## amorphous SiO2/HfO2 with an oxide layer of 50% Al and 50% Gd
ML-r²SCAN results
remark: a learned potential made the glass; this method failed a lab check; the HfO2 is largely crystalline
Vth change: -0.207 V

## In2O4Sn (0 1 0) surface in Cccm, from the bulk band edges
ML-r2SCAN+rVV10 results
ionisation energy: 5.32 eV

## CaCr2S4 in Imma
ML-HSE06 with spin-orbit coupling where it matters, averaged at 300 K, over all directions results
average effective mass of holes with the HSE06 hybrid functional: 1.48 m_0

## melt-quenched amorphous K55H45 (mass density 1.620 g cm⁻³)
ML-r2SCAN+rVV10 results
remark: a learned potential made the glass
Young's modulus E: 19.5 GPa